Calculated results with some random noise added

* 4H-SiC, defect pair of a Cl-on-C substitution and a vanadium-on-Si substitution: approximate DFT-HSE06 binding energy (positive if they attract) (Cl_C(+2) + vanadium_Si(0) → Cl_C–vanadium_Si(+2)) 2.75 eV